However they are worded, all statements below give machine-learned estimates of the named method's results, not calculations or measurements. Some random noise has been added.

ML-predicted HSE06 predicts the interstitial detachment energy (cost of moving the added interstitial far from the cluster, all species neutral) for a cluster of four Sb substituted next to a vacancy in Ge after capturing interstitial Li to be about 0.83 eV.
Applied to one Ni atom in an interstitial position where TiPdGe meets Si(001) (remark: an idealized interface), ML-predicted r2SCAN gives the interfacial segregation energy (energy at the preferred interface site, taking the semiconductor interior as zero) as -0.9 eV.
Applied to Cu(001) on Pd2Si(11-21) (Fe2P structure) with 1.3e15 atoms/cm² of B trapped beneath the film (remark: not checked against measurements), ML-predicted r2SCAN gives the relaxed film-substrate work of separation as 1.5 J/m².
ML-predicted r2SCAN | the La(111)/Al-ended 312 MAX-type Ti3AlC2(0001) interface after the addition of S at a dose of 1.2e15 cm^-2 (remark: not checked against measurements) | work of adhesion (energy per area to part the interface into relaxed surfaces, leaving the impurity where the energy is lower) | about 0.1 J/m²
For Ge at a site normally held by Si at the Si(001) face beneath a layer of Yb (remark: an idealized interface), ML-predicted r2SCAN gives the interfacial segregation energy (energy at the preferred interface site, taking the semiconductor interior as zero) as -0.1 eV.
Based on ML-predicted HSE06, the cumulative binding energy for the dopant-decorated vacancy Al2SnV in germanium (remark: all defects neutral) is estimated at about 1.7 eV.
The ML-predicted HSE06 result for the trapping energy (energy released when the neutral cluster binds one more neutral interstitial) of the MgV cluster in silicon after capturing S at an interstitial site is 4.57 eV.
Within the ML-predicted HSE06 approximation, the neutral complex binding energy for a complex of an extra Ru atom between lattice sites and a single Re atom replacing Si at nearest-neighbour separation in SiGe takes the value about 1.4 eV.
Applied to the Yb3Si5/SiGe(001) heterointerface hosting a single Se atom replacing Si (remark: an idealized interface), ML-predicted r2SCAN gives the segregation energy per dopant atom as -2.6 eV.
Within the ML-predicted HSE06 approximation, the binding energy (cost of moving the two defects far apart, all species neutral) for the Pt_i defect adjacent to Pd at a site normally held by Si in Si takes the value about 2.1 eV.
According to ML-predicted r2SCAN+rVV10, the relaxed interfacial work of separation for the Sn(100)/rock salt-type VC(110) stack with 8.9e14 H atoms per square centimetre between the layers (remark: this method has passed no lab check, and failed one on pairs that react) equals 0.9 J/m².
Our ML-predicted r2SCAN estimate of the best-site segregation energy (interface minus semiconductor interior) for Ga on a host lattice site placed at the Pt (fcc)-on-SiGe(001) interface (remark: an idealized interface) is about -0.4 eV.
Entry for germanium containing the Au_i defect attached to the vacancy-dopant cluster Sb2V: ML-predicted HSE06 sequential binding energy (energy with which the preformed neutral cluster holds one further neutral interstitial) = 3.6 eV.
The predicted pair dissociation energy (energy needed to split the neutral pair into isolated neutral defects) for the defect formed when a vacancy left by a missing O atom captures an extra S atom between lattice sites in zircon, ZrSiO4, using ML-predicted HSE06, is 8.0 eV.
